Machine-learning estimates, not calculations

{"compound": "alpha-aluminum(III) oxide", "system": "tungsten-for-aluminum substitution paired with a lithium-for-aluminum substitution", "method": "ML-HSE06", "remark": "shallow levels aren't counted", "charge-state transition level (-/0) referenced to the VBM [eV]": 4.33}
{"compound": "c-elemental silicon", "system": "cobalt at an interstitial site paired with a substitutional vanadium impurity", "method": "estimated HSE06", "pair binding energy for Fermi level at the valence band maximum (> 0 is attractive) [eV]": -0.06}
{"compound": "anatase titanium(IV) oxide", "system": "antimony–vacancy pair moving on the titanium sublattice, q=-3", "method": "ML-estimated HSE06", "migration barrier [eV]": 2.68}
{"compound": "cubic Sc2O3", "space_group": "Ia-3", "system": "Cl on O's site next to interstitial K", "method": "ML-estimated HSE06", "remark": "shallow levels aren't counted", "charge-state transition level (0/2+) referenced to the VBM [eV]": 4.97}
{"compound": "monoclinic gallium sesquioxide", "system": "chromium at an interstitial site paired with a magnesium-for-gallium substitution", "method": "ML-estimated HSE06", "remark": "shallow levels aren't counted", "charge-state transition level (0/+) referenced to the VBM [eV]": 3.31}
{"compound": "sphalerite-type cadmium(II) telluride", "system": "copper at an interstitial site paired with an oxygen-for-tellurium substitution", "method": "ML-estimated HSE06", "pair binding energy for (O(Te)-Cu(i))⁺ from O(Te)⁰ + Cu(i)⁺ (> 0 is attractive) [eV]": 0.14}
{"compound": "HfO2", "space_group": "Pca21", "system": "Lu migration by the vacancy mechanism, polar orthorhombic, on Hf's site, paired with a vacancy of Hf, charge -5", "method": "ML-predicted HSE06", "migration barrier [eV]": 2.9}
{"compound": "bixbyite diindium trioxide", "system": "indium interstitial paired with a tin-for-indium substitution", "method": "ML-HSE06", "pair binding energy for Fermi level at the conduction band minimum (> 0 is attractive) [eV]": -0.21}